# Output of a DFT surrogate for known or invented materials (not simulated directly)

| Crystal | Symmetry | Functional | Elastic modulus [GPa] |
|---|---|---|---|
| rhombohedral LiBa4ThCd4P7 | R3m | ML-r2SCAN | 77 |
| cubic Ni21Sb4P12Au21 | Fm-3m | ML-r2SCAN | 86 |